These calculated values have been blurred a little, so none is exact

Calculations on the Te(P)-S(P) complex in 3C-gallium monophosphide with approximate HSE (remark: the host may rearrange around S_P–Te_P(0)) yield a (2+/0) level relative to the valence band maximum of 0.94 eV.

Calculations on V(O)-mediated C(O) diffusion in corundum aluminum(III) oxide (R-3c) (charge state -2) with approximate HSE (remark: At the highest saddle the closed shell isn't the lowest electronic state) yield a migration barrier for 3D percolation of 5.35 eV.

With approximate HSE, we obtain for the Sc(Hf)-F(O) complex in hafnium(IV) oxide (Pca21) a pairing energy (F(O)^{•} + Sc(Hf)^{×} → (F(O)–Sc(Hf))^{•}, energy released on pairing) of 0.74 eV.

Calculations on the H(i)-H(i) complex in beta-trisilicon tetranitride with approximate HSE yield a (2+/0) level relative to the valence band maximum of 1.51 eV.

With approximate HSE, we obtain for the Cl(Se)-Al(Zn) complex in zinc-blende ZnSe a pairing energy (Al(Zn)^{•} + Cl(Se)^{•} → (Al(Zn)–Cl(Se))^{••}, energy released on pairing) of -0.52 eV.

With approximate HSE, we obtain for the V(N)-C(Ga) complex in hexagonal gallium mononitride (remark: C_Ga–v_N can rearrange into a lower defect) a (4+/2+) level relative to the valence band maximum of 0.35 eV.

Calculations on the Sn(In)-Li(Zn) complex in indium gallium zinc oxide (P2/m) (ordered alloy phase) with approximate HSE yield a pairing energy (Fermi level in the middle of the gap, energy released on pairing) of 0.97 eV.

Calculations on Mo(i) diffusion in zinc-blende boron nitride (F-43m) (charge state +2) with approximate r²SCAN yield a migration barrier for 3D percolation of 1.73 eV.

With approximate HSE, we obtain for a pair made of vanadium replacing silicon and silicon on the carbon site in 4H-carborundum (P63mc) a pairing energy (neutral pair from neutral constituents, energy released on pairing) of 1.46 eV.

Calculations on Zr on La's site next to a vacancy of La in hexagonal La2O3 (P-3m1) with approximate HSE (remark: the host may rearrange around Zr_La–v_La(0); the host may rearrange around v_La(-1)) yield a pairing energy (Zr(La)^{•} + V(La)′ → (Zr(La)–V(La))^{×}, energy released on pairing) of 1.49 eV.

Calculations on Li(i) diffusion in fluorite-type calcium difluoride (Fm-3m) (charge state +1) with approximate r²SCAN yield a migration barrier for 3D percolation of 1.16 eV.

With approximate r²SCAN, we obtain for vanadium migration by the interstitial mechanism in GaAs (F-43m) (zinc-blende, charge +2, unpaired electrons: 3) a migration barrier for 3D percolation of 1.49 eV.

Calculations on a B(Be) center in wurtzite beryllium monoxide (P63mc) with approximate HSE (remark: B_Be(-4) can rearrange into a lower defect; B_Be(-4) may not be converged) yield a (3−/4−) level relative to the valence band maximum of 8.45 eV.

Calculations on F on O's site next to Ga on Zn's site in wurtzite ZnO (P63mc) with approximate HSE yield a pairing energy (neutral pair from neutral constituents, energy released on pairing) of -1.33 eV.

Calculations on the Zr(Si)-S(O) complex in quartz (silicon(IV) oxide) (P3221) with approximate HSE yield a (+/0) level relative to the valence band maximum of 2.69 eV.

Calculations on the O(i)-F(O) complex in hafnium zirconate (Pc) (ordered alloy phase) with approximate HSE (remark: the host may rearrange around F_O–O_i(+1)) yield a pairing energy (F(O)^{•} + O(i)^{×} → (F(O)–O(i))^{•}, energy released on pairing) of 0.35 eV.

Calculations on Sr on Zr's site next to interstitial F in monoclinic ZrO2 (P21/c) with approximate HSE (remark: Sr_Zr–F_i(0) can rearrange into a lower defect; the host may rearrange around Sr_Zr–F_i(0); Sr_Zr–F_i can rearrange into a lower defect; the host may rearrange around Sr_Zr(0); the host may rearrange around F_i(0); F_i can rearrange into a lower defect) yield a pairing energy (Sr(Zr)^{×} + F(i)^{×} → (Sr(Zr)–F(i))^{×}, energy released on pairing) of 1.94 eV.

With approximate r²SCAN, we obtain for Fe(i) diffusion in bixbyite yttrium sesquioxide (Ia-3) (charge state 0, unpaired electrons: 2) a migration barrier for 3D percolation of 0.86 eV.

Calculations on the H(i)-F(S) complex in molybdenite (moly disulfide) (P63/mmc) with approximate HSE yield a (0/−) level relative to the valence band maximum of 0.34 eV.

With approximate HSE, we obtain for B on Ge's site next to Si on Ge's site in diamond-cubic Ge (Fd-3m) a pairing energy (neutral pair from neutral constituents, energy released on pairing) of -0.58 eV.

With approximate HSE, we obtain for Ti on In's site next to a vacancy of In in bixbyite In2O3 (Ia-3) (remark: the host may rearrange around Ti_In–v_In(+2); the host may rearrange around Ti_In–v_In(+1)) a (2+/+) level relative to the valence band maximum of 0.83 eV.

With approximate HSE, we obtain for the H(i)-As(C) complex in cubic diamond (carbon) (remark: As_C–H_i(+2) is lower with its parts further apart) a (2+/+) level relative to the valence band maximum of 0.94 eV.

With approximate HSE, we obtain for the N(O)-F(O) complex in α-quartz germanium(IV) oxide (P3121) (remark: the host may rearrange around F_O–N_O(+3); F_O–N_O(+3) may not be converged; F_O–N_O(+1) has rearranged away from the named sites) a (3+/+) level relative to the valence band maximum of 0.29 eV.

With approximate HSE, we obtain for N on O's site next to a vacancy of O in rhombohedral LaAlO3 (R-3c) a (0/−) level relative to the valence band maximum of 3.94 eV.